Neural-network predictions for possibly hypothetical materials (not first-principles results)

[ML-LDA] Ti2WPb (P4/nmm): formation energy from the elements = -0.1 eV/atom
[ML-r²SCAN] Ca6La6ScGe12 (Pm): formation energy from the elements = -0.9 eV/atom
[ML-r2SCAN+rVV10] ZrTaOs2 (Fm-3m): formation energy from the elements = -0.4 eV/atom
[ML-r2SCAN+rVV10] Mg5CdS6 (C2/m): formation energy from the elements = -1.5 eV/atom
[ML-r2SCAN+rVV10] MgPt4Bi12 (Im-3): formation energy from the elements = -0.2 eV/atom
[ML-r2SCAN+rVV10] KSbSeS (P-1): formation energy from the elements = -0.8 eV/atom
[ML-r²SCAN] ZrRhSn (P-62c): formation energy from the elements = -0.8 eV/atom
[ML-r2SCAN+U] Bi2MnHfTe6 (R3): formation energy from the elements = -0.5 eV/atom
[ML-r2SCAN+rVV10] AgSn4Te5 (I4/mmm): formation energy from the elements = -0.2 eV/atom
[ML-r²SCAN] Sm2Tc3Ga (P63/mmc): formation energy from the elements = -0.3 eV/atom
[ML-r²SCAN] Ti4NbN5 (Cmm2): formation energy from the elements = -1.8 eV/atom
[ML-r2SCAN+rVV10] La2Pd2Ag (Immm): formation energy from the elements = -0.7 eV/atom
[ML-r2SCANh] Sr3BiAlO6 (P21/c): formation energy from the elements = -2.7 eV/atom
[ML-r²SCAN] KAlWO5 (I-42m): formation energy from the elements = -2.6 eV/atom
[ML-r²SCAN] Cu5Co8Pd3 (R-3m): formation energy from the elements = 0.1 eV/atom
[ML-r²SCAN] TlMg2Cl6 (C2/c): formation energy from the elements = -1.7 eV/atom